Surrogate-model predictions

The Ni_Ga-F_i associate in monoclinic gallia was studied in estimated HSE06, where its association energy (> 0 is attractive) for neutral pair from neutral constituents equals 0.73 eV.

Within ML-estimated HSE06, the Ga_B-Sc_B associate in hexagonal boron nitride is found to have an association energy (> 0 is attractive) for neutral pair from neutral constituents of -0.01 eV.

The V_Al-V_Al associate in alpha-aluminium oxide (R-3c, no. 167) was studied in ML-estimated HSE06, where its association energy (> 0 is attractive) for V_Al^{1-} + V_Al^{1-} → (V_Al–V_Al)^{2-} equals 1.07 eV.

The Se_N-Zr_Si associate in beta-trisilicon tetranitride was studied in estimated HSE06, where its association energy (> 0 is attractive) for Se_N^{1+} + Zr_Si^{1-} → (Se_N–Zr_Si)^{0} equals 1.16 eV.

Within surrogate HSE06, the Si_W-Ni_i associate in 2H-tungsten disulphide is found to have an association energy (> 0 is attractive) for Si_W^{2-} + Ni_i^{0} → (Si_W–Ni_i)^{2-} of 0.55 eV.

The B_Ga-Cl_i associate in zinc-blende gallium(III) phosphide (F-43m, no. 216) was studied in surrogate HSE06, where its association energy (> 0 is attractive) for neutral pair from neutral constituents equals 0.58 eV.

Mo on Si's site next to Ti on Si's site in HfSiO4 (I41/amd) was studied in estimated HSE06, where its association energy (> 0 is attractive) for Mo_Si^{2-} + Ti_Si^{2-} → (Mo_Si–Ti_Si)^{4-} equals -0.49 eV.

Within surrogate HSE06, P on O's site next to Ti on Zr's site in monoclinic ZrO2 (P21/c) is found to have an association energy (> 0 is attractive) for P_O^{1-} + Ti_Zr^{0} → (P_O–Ti_Zr)^{1-} of 0.64 eV.

The Pd_C-Te_Si associate in 4H-carborundum was studied in surrogate HSE06, where its association energy (> 0 is attractive) for Pd_C^{1-} + Te_Si^{0} → (Pd_C–Te_Si)^{1-} equals 1.9 eV.

The Sb_Zn-Sc_Zn associate in B4 zinc(II) oxide was studied in ML-HSE06, where its association energy (> 0 is attractive) for Sb_Zn^{2+} + Sc_Zn^{1+} → (Sb_Zn–Sc_Zn)^{3+} equals -0.84 eV.

Within surrogate HSE06, the Ni_Si-O_N associate in disilicon dinitride oxide (Cmc21, no. 36) is found to have an association energy (> 0 is attractive) for p-type limit, EF = Ev of 0.96 eV.

Zn on In's site next to interstitial Co in bixbyite In2O3 (Ia-3) was studied in ML-HSE06, where its association energy (> 0 is attractive) for neutral pair from neutral constituents equals 2.66 eV.

The P_O-V_O associate in low quartz (silicon dioxide) was studied in ML-estimated HSE06, where its association energy (> 0 is attractive) for EF = Ev + Eg/2 equals 1.26 eV.

Within ML-estimated HSE06, the Mn_Ga-P_N associate in hexagonal gallium(III) nitride is found to have an association energy (> 0 is attractive) for neutral pair from neutral constituents of 0.64 eV.

Ga on P's site next to Ge on In's site in zinc-blende InP (F-43m) was studied in surrogate HSE06, where its association energy (> 0 is attractive) for Ga_P^{2-} + Ge_In^{1+} → (Ga_P–Ge_In)^{1-} equals 1.08 eV.

The S_O-V_Al associate in rhombohedral lanthanum aluminum oxide was studied in ML-HSE06, where its association energy (> 0 is attractive) for EF = Ev + Eg/2 equals 0.93 eV.